Estimates, from a fitted model

Columns: ML-estimated out-of-plane lattice constant [nm]; ML-estimated shear modulus [GPa]; ML-estimated bulk modulus [GPa]; ML-estimated Debye θ [K]
LaTi2Ga4 (I4/mmm): 0.514 57 93 355
GaHg2 (P4/mmm): 0.639 9 49.0 104
Nd3Sb5Pt (P6_3/mcm): 0.689 35 82 225
ScCo3.85Fe1.15 (P6/mmm): 0.4873 64 155 402
BBiGeO5 (P3_121): 0.680 53 96 414